| Compound | Symmetry | System | Theory | Result |
|---|---|---|---|---|
| B6 Ti5(010) | Cmmm | - | ML-RPBE | adsorption energy of CO by RPBE -3.18 eV |
| Mo3 Si3 W2(001) | I4/m | - | ML-RPBE | adsorption energy of H by RPBE -0.55 eV |
| Al1 Si1 Zr4(101) | I422 | - | an ML model of the study of adsorption in HSE06+D4 (starting from r2SCAN+rVV10's structures) | adsorption energy of H by HSE06+D4 -1.23 eV |
| Al5 La2 Zn12(10-11) | R-3m | - | ML-RPBE | adsorption energy of CO by RPBE -0.53 eV |
| Ca1 Zn3(001) | Pnma | - | ML-RPBE | adsorption energy of OH by RPBE -1.44 eV |
| B6 Hf1 Ta2(10-11) | P6/mmm | - | ML-RPBE | adsorption energy of COOH by RPBE -1.10 eV |
| In4 Ta11(100) | P2/m | - | ML-r²SCAN | adsorption energy of NH3 by r2SCAN -1.10 eV |
| Pd3 Si2 Zr1(11-3) | C2/m | - | ML-r²SCAN | adsorption energy of H by r2SCAN -0.56 eV |
| Al8 Fe1 Ir1 Ni8(301) | I4/mmm | - | ML-RPBE | adsorption energy of H by RPBE -0.47 eV |
| Al3 Hf3 Ni2 Pt2(0001) | R-3m | - | ML-r²SCAN | adsorption energy of CO by r2SCAN -2.01 eV |
| CaAl2HfO6 | R3 | (11-20) surface | an ML model of the study of adsorption in HSE06 (starting from r2SCAN's structures) | adsorption energy of H2O by HSE06 -1.23 eV |
| Ag5 Pt6(20-1) | C2/m | - | an ML model of the study of adsorption in HSE06 (starting from r2SCAN+rVV10's structures) | adsorption energy of O by HSE06 1.66 eV |
| Pa5 Se8(100) | C2/m | - | an ML model of the study of adsorption in HSE06 (starting from r2SCAN's structures) | adsorption energy of H by HSE06 -0.27 eV |
| Ag7 Pd3 Sb4 Y12(100) | Amm2 | - | ML-RPBE | adsorption energy of H by RPBE -0.63 eV |
| Bi1 O6 Rh3(001) | Cmcm | - | ML-RPBE | adsorption energy of O by RPBE 2.24 eV |
| Al4 Ba3 Ca1 O16 Y4(100) | I4mm | - | ML-RPBE | adsorption energy of H by RPBE 0.22 eV |